# Machine-learning estimates for real and hypothetical materials (not calculations)

Li2VO6As in P-1, substitutional Ni on the vanadium site
functional: ML-HSE
remark: further charges may be stable
(+1/0) CTL above the VBM: 1.31 eV

lead(II) oxide (PbO) in P4/nmm, substitutional Cl on the O site
functional: ML-HSE
remark: further charges may be stable
(+1/0) CTL above the VBM: 1.91 eV

Ca4SiN4 in P21/c, substitutional As on the Si site
functional: ML-r2SCAN with HSE06 band edges
remark: further charges may be stable
(+1/0) CTL above the VBM: 2.31 eV

InAgP2Se6 in P-31c, P-site vacancy
functional: ML-r2SCAN+rVV10 with HSE06 band edges
remark: further charges may be stable
(+1/0) CTL above the VBM: 0.99 eV

Cu2ZnSiTe3S in Cm, P on Si's site
functional: ML-r2SCAN with HSE06 band edges
remark: further charges may be stable
(+1/0) CTL above the VBM: 0.50 eV

Sr2CuGaO3S in P4/nmm, La on Sr's site
functional: ML-HSE
remark: further charges may be stable
(+1/0) CTL above the VBM: 2.07 eV

In2Zr3Sr3Cl2O11 in I4/mcm, substitutional F on the O site
functional: ML-HSE
remark: further charges may be stable
(+1/0) CTL above the VBM: 4.34 eV

double perovskite calcium magnesium tungstate, substitutional La on the Ca site
functional: ML-r2SCAN with HSE06 band edges
remark: further charges may be stable
(+1/0) CTL above the VBM: 4.00 eV

Bi2Te2Se in R-3m, interstitial Te
functional: ML-HSE
remark: further charges may be stable
(+1/0) CTL above the VBM: 0.43 eV

ZnPbF4 in Cmc21, substitutional Fe on the Zn site
functional: ML-HSE
remark: further charges may be stable
(+1/0) CTL above the VBM: 3.15 eV

GaAu2BS4 in I-4, substitutional Fe on the Au site
functional: ML-HSE
remark: further charges may be stable
(+1/0) CTL above the VBM: 0.91 eV

minrecordite CaZnC2O6, substitutional F on the O site
functional: ML-r2SCAN with HSE06 band edges
remark: further charges may be stable
(+1/0) CTL above the VBM: 3.78 eV

TiBa2SiP4 in I-4, substitutional Sb on the Ti site
functional: ML-r2SCAN with HSE06 band edges
remark: further charges may be stable
(+1/0) CTL above the VBM: 1.22 eV

Bi2SiO5 in Cmc21, P on Si's site
functional: ML-HSE
remark: further charges may be stable
(+1/0) CTL above the VBM: 3.80 eV

lithium metavanadate (LiVO3) in Cm, O self-interstitial
functional: ML-r2SCAN with HSE06 band edges
remark: further charges may be stable
(+1/0) CTL above the VBM: 1.88 eV

Hf2Pr2Ca2O9 in P21/c, antisite Hf on the Ca sublattice
functional: ML-HSE
remark: further charges may be stable; 4f levels left out
(+1/0) CTL above the VBM: 5.35 eV

AlPd2Hf2Sb in I-42d, substitutional Se on the Sb site
functional: ML-HSE
remark: further charges may be stable
(+1/0) CTL above the VBM: 0.65 eV

Mg6SrBaSi4Ge4O24 in R32, substitutional S on the O site
functional: ML-HSE
remark: further charges may be stable
(+1/0) CTL above the VBM: 1.41 eV

InGa7Sb8 in Cm, antisite Sb on the In sublattice
functional: ML-DD-RSH-CAM
remark: further charges may be stable
(+1/0) CTL above the VBM: 0.69 eV

GdZr6ReO16 in I422, V on Zr's site
functional: ML-r2SCAN with HSE06 band edges
remark: further charges may be stable
(+1/0) CTL above the VBM: 1.02 eV

Bi3Mg3La in R-3, substitutional vanadium on the La site
functional: ML-HSE
remark: further charges may be stable
(+1/0) CTL above the VBM: 0.01 eV

BN in F-43m, interstitial H
functional: ML-r²SCAN
remark: further charges may be stable
(+1/0) CTL above the VBM: 3.71 eV

sulvanite-type copper tantalum telluride, H interstitial
functional: ML-r2SCAN+rVV10 with HSE06 band edges
remark: further charges may be stable
(+1/0) CTL above the VBM: 0.53 eV